{"compound": "cubic perovskite Cl3MnRb", "system": "(221)-oriented surface, from the bulk band edges", "method": "ML-r2SCAN+U", "ionization energy [eV]": 7.35}
{"compound": "NaLu6Sn2N9", "space_group": "P-31m", "system": "(0001) surface, from the bulk band edges", "method": "ML-DFT-r2SCAN", "ionization energy [eV]": 1.79}
{"compound": "GeN2Sr", "space_group": "I-42d", "system": "(101)-oriented surface, from the bulk band edges", "method": "ML-DFT-HSE06", "ionization energy [eV]": 3.26}
{"compound": "AsInO4", "space_group": "C2/m", "system": "(110)-oriented surface, from the bulk band edges", "method": "ML-DFT-HSE06", "ionization energy [eV]": 8.41}
{"compound": "Ba2Nb6S21Se2", "space_group": "C2/m", "system": "(20-1)-oriented surface, from the bulk band edges", "method": "ML-DFT-r2SCAN", "ionization energy [eV]": 5.04}
{"compound": "NdBi2O4Br", "space_group": "P4/mmm", "system": "(114) surface, from the bulk band edges", "method": "ML-DFT-HSE06", "remark": "4f levels left out", "ionization energy [eV]": 6.21}
{"compound": "Nd4Si2O7Te2Se", "space_group": "I41/amd", "system": "(100) surface, from the bulk band edges", "method": "ML-DFT-HSE06", "remark": "4f levels left out", "ionization energy [eV]": 5.28}
{"compound": "Gd2Si2O7", "space_group": "C2/m", "system": "(131) surface, from the bulk band edges", "method": "ML-DFT-HSE06", "ionization energy [eV]": 7.77}
{"compound": "PtSe", "space_group": "P42/mmc", "system": "(100) surface, from the bulk band edges", "method": "ML-DFT-r2SCAN", "ionization energy [eV]": 5.71}
{"compound": "CaCdGe2N4", "space_group": "I-4", "system": "(101)-oriented surface, from the bulk band edges", "method": "ML-DFT-r2SCAN", "ionization energy [eV]": 4.08}
{"compound": "Ca2TiPtO6", "space_group": "C2/m", "system": "(100) surface, from the bulk band edges", "method": "ML-DFT-r2SCAN", "ionization energy [eV]": 5.26}
{"compound": "InMoO4", "space_group": "C2/c", "system": "(110) surface, from the bulk band edges", "method": "ML-r2SCAN+U", "ionization energy [eV]": 5.37}
{"compound": "BaCaMnS3", "space_group": "I-42d", "system": "(103)-oriented surface, from the bulk band edges", "method": "ML-DFT-HSE06", "ionization energy [eV]": 5.03}
{"compound": "MgVO2", "space_group": "I41/amd", "system": "(101) surface, from the bulk band edges", "method": "ML-DFT-r2SCAN", "ionization energy [eV]": 2.35}
{"compound": "CdK4MgSi2Te8", "space_group": "I-42m", "system": "(110)-oriented surface, from the bulk band edges", "method": "ML-r2SCAN+rVV10", "ionization energy [eV]": 3.56}
{"compound": "LiScTe2", "space_group": "R-3m", "system": "(10-14) surface, from the bulk band edges", "method": "ML-DFT-r2SCAN", "ionization energy [eV]": 4.87}
{"compound": "C5H5ClCuN3O2", "space_group": "P21/c", "system": "(11-1) surface, from the bulk band edges", "method": "ML-r2SCAN+rVV10", "ionization energy [eV]": 4.75}
{"compound": "F4FrSc", "space_group": "Cmcm", "system": "(011)-oriented surface, from the bulk band edges", "method": "ML-DFT-r2SCAN", "ionization energy [eV]": 8.42}
{"compound": "C7H7BrOS", "space_group": "P212121", "system": "(100) surface, from the bulk band edges", "method": "ML-r2SCAN+U", "ionization energy [eV]": 5.68}
{"compound": "BO4P", "space_group": "I-4", "system": "(001)-oriented surface, from the bulk band edges", "method": "ML-DFT-r2SCAN", "ionization energy [eV]": 10.55}
{"compound": "GeO6RaTe", "space_group": "P-31c", "system": "(2-1-14)-oriented surface, from the bulk band edges", "method": "ML-DFT-r2SCAN", "ionization energy [eV]": 7.27}
{"compound": "ClOYb", "space_group": "R-3m", "system": "(11-23)-oriented surface, from the bulk band edges", "method": "ML-DFT-r2SCAN", "ionization energy [eV]": 6.83}
{"compound": "Li2Mg2FeH8", "space_group": "Pbam", "system": "(100) surface, from the bulk band edges", "method": "ML-DFT-r2SCAN", "ionization energy [eV]": 4.79}
{"compound": "Al2N4Zn3", "space_group": "P21/c", "system": "(001)-oriented surface, from the bulk band edges", "method": "ML-DFT-HSE06", "ionization energy [eV]": 5.29}